ML-HSE06 + SOC predicts that the interface of AlSb0.8125As0.1875 with Hg0.625Cd0.375S0.8125Te0.1875 (substrate: InAs(110)) (remark: this method failed a lab check) has a hole barrier from the first layer into the second of 0.6 eV.